Values estimated by a neural network for possibly hypothetical materials (not calculations).

Formula	Theory	Interface energy [J/m²]
ZrAg contact to SiGe(100)	ML-DFT (r2SCAN)	-0.69
LaGe contact to 4H-SiC(0001)	ML-DFT (r2SCAN)	1.79
RuB2 contact to ZnSe(001)	ML-DFT (r2SCAN)	1.82
HfSi on GaN(10-10)	ML-DFT (r2SCAN)	0.95
Rh2Ge on N-terminated diamond(110)	ML-DFT (r2SCAN)	5.07
Nb3Au2 contact to β-Ga2O3(100)	ML-DFT (r2SCAN)	-0.32
IrSn2 on AlGaSb2(001)	ML-DFT (r2SCAN)	0.67
VNi2 contact to β-Ga2O3(100)	ML-DFT (r2SCAN)	1.12
La2Sb on CdTe(001)	ML-DFT (r2SCAN)	-1.44
Y2Au contact to GaN(000-1)	ML-DFT (r2SCAN)	-0.06
ZrIr3 on AlAs(001)	ML-DFT (r2SCAN)	0.68
NbPd3 contact to diamond(111)	ML-DFT (r2SCAN)	3.76
Lu5Si3 contact to Si(110), with interfacial Sb	ML-DFT (r2SCAN)	0.70
NbN on Ge(111)	ML-DFT (r2SCAN)	0.72
Tb contact to 6H-SiC(000-1)	ML-DFT (r2SCAN)	0.83
Ir contact to SiGe(100)	ML-DFT (r2SCAN)	-1.15
ZrNi2Ga contact to AlGaSb2(001)	ML-DFT (r2SCAN)	0.47
YIn3 contact to Ga2AsP(110)	ML-DFT (r2SCAN)	0.36
Nb3Ir contact to GaAs(100)	ML-DFT (r2SCAN)	0.92
ZrNi3 on Si(001), with segregated Li	ML-DFT (r2SCAN)	0.16
Ti3Pt5 contact to Si(111)	ML-DFT (r2SCAN)	0.24
WB2 contact to CdZnTe2(110)	ML-DFT (r2SCAN)	1.83
Ni contact to InGaP2(110)	ML-DFT (r2SCAN)	-0.07
Rh3Te2 contact to ZnSe(001)	ML-DFT (r2SCAN)	0.73
RhO2 on ZnTe(110)	ML-DFT (r2SCAN)	-1.18
Fe3Si contact to Si(100), with interfacial As	ML-DFT (r2SCAN)	1.99
IrTe2 on α-Ga2O3(0001)	ML-DFT (r2SCAN)	1.36
ZrW2 contact to β-Ga2O3(001)	ML-DFT (r2SCAN)	-1.85
Er5Si3 on AlN(10-10)	ML-DFT (r2SCAN)	1.47
ScAg4 contact to SiGe(100)	ML-DFT (r2SCAN)	0.40
Ti2Ga3 on N-terminated diamond(001)	ML-DFT (r2SCAN)	2.12
CaSi on O-terminated diamond(001)	ML-DFT (r2SCAN)	-4.26